Estimated by a model fitted to DFT

1. β-Si3N4, Si on N's site next to interstitial Mn: estimated HSE06 association energy for Si_N(+1) + Mn_i(+2) → Si_N–Mn_i(+3) 0.01 eV